Machine-learning estimates, not calculations

| compound | symmetry | case | theory | remark | result |
|---|---|---|---|---|---|
| ordered Hf<sub>0.5</sub>Zr<sub>0.5</sub>O<sub>2</sub> | No. 7 | Sc–Ge complex (ScHf–GeZr), ordered alloy structure | ML-hybrid DFT (HSE06) | shallow levels aren't counted | (+/0) CTL above the VBM 0.65 eV |
| β-Si3N4 | P63/m | C on Si's site next to Fe on Si's site | ML-hybrid DFT (HSE06) | - | binding energy E<sub>b</sub> (positive means attraction) for (C<sub>Si</sub>–Fe<sub>Si</sub>)[2-] formed from C<sub>Si</sub>[0] + Fe<sub>Si</sub>[2-] 0.75 eV |
| MgO | Fm-3m | interstitial Cl next to interstitial H | ML-predicted hybrid DFT (HSE06) | - | binding energy E<sub>b</sub> (positive means attraction) for (Cl<sub>i</sub>–H<sub>i</sub>)[+] formed from Cl<sub>i</sub>[0] + H<sub>i</sub>[+] 0.63 eV |
| sinoite (Si<sub>2</sub>N<sub>2</sub>O) | - | Be–Li complex (Be<sub>i</sub>–Li<sub>Si</sub>) | ML-predicted hybrid DFT (HSE06) | - | binding energy E<sub>b</sub> (positive means attraction) for (Li<sub>Si</sub>–Be<sub>i</sub>)[3-] formed from Li<sub>Si</sub>[3-] + Be<sub>i</sub>[0] 1.24 eV |
| polar orthorhombic HfO<sub>2</sub> | No. 29 | Cu–Ca complex (CuHf–CaHf) | surrogate hybrid DFT (HSE06) | - | binding energy E<sub>b</sub> (positive means attraction) for (Ca<sub>Hf</sub>–Cu<sub>Hf</sub>)[2-] formed from Ca<sub>Hf</sub>[2-] + Cu<sub>Hf</sub>[0] 1 eV |
| 4H-SiC | No. 186 | K–F complex (K<sub>i</sub>–F<sub>C</sub>) | ML-hybrid DFT (HSE06) | shallow levels aren't counted | (3+/2+) CTL above the VBM 0.4 eV |
| anatase TiO2 | I41/amd | In on Ti's site next to a vacancy of Ti | estimated hybrid DFT (HSE06) | shallow levels aren't counted | (-/5-) CTL above the VBM 1.97 eV |
| La<sub>2</sub>O<sub>3</sub> | No. 164 | Zr diffusing interstitially, hexagonal, 4+ charge state | ML-estimated hybrid DFT (HSE06) | - | migration barrier 1.62 eV |
| theta-Al<sub>2</sub>O<sub>3</sub> | No. 12 | Zr–Sr complex (ZrAl–SrAl) | surrogate hybrid DFT (HSE06) | - | binding energy E<sub>b</sub> (positive means attraction) for (Sr<sub>Al</sub>–Zr<sub>Al</sub>)[-] formed from Sr<sub>Al</sub>[-] + Zr<sub>Al</sub>[0] 0.24 eV |
| zinc-blende Si<sub>0.5</sub>Ge<sub>0.5</sub> | - | Li–Ga complex (LiSi–GaSi), ordered alloy structure | ML-estimated hybrid DFT (HSE06) | - | binding energy E<sub>b</sub> (positive means attraction) for (Ga<sub>Si</sub>–Li<sub>Si</sub>)[2-] formed from Ga<sub>Si</sub>[-] + Li<sub>Si</sub>[-] -0.18 eV |
| monoclinic ZrO2 | P21/c | Lu on Zr's site next to Mg on Zr's site | estimated hybrid DFT (HSE06) | - | binding energy E<sub>b</sub> (positive means attraction) for neutral pair from neutral constituents 0.9 eV |
| 2H-WS<sub>2</sub> | - | O–Al complex (OS–AlW) | ML-predicted hybrid DFT (HSE06) | - | binding energy E<sub>b</sub> (positive means attraction) for neutral pair from neutral constituents 0.43 eV |
| ZnO | - | Nb–C complex (NbZn–CZn) | ML-estimated hybrid DFT (HSE06) | - | binding energy E<sub>b</sub> (positive means attraction) for (C<sub>Zn</sub>–Nb<sub>Zn</sub>)[3+] formed from C<sub>Zn</sub>[2+] + Nb<sub>Zn</sub>[+] 0 eV |
| Co | No. 194 | N diffusing interstitially, hcp | ML-predicted DFT (r2SCAN) | - | migration barrier 1.16 eV |
| InGaZnO<sub>4</sub> | No. 10 | Si–Fe complex (SiIn–FeGa), ordered alloy structure | ML-estimated hybrid DFT (HSE06) | shallow levels aren't counted | (2+/+) CTL below the CBM 2.88 eV |
| InP | - | Co–vacancy complex (Co<sub>i</sub>–Va<sub>P</sub>) | estimated hybrid DFT (HSE06) | shallow levels aren't counted | (+/0) CTL above the VBM 0.83 eV |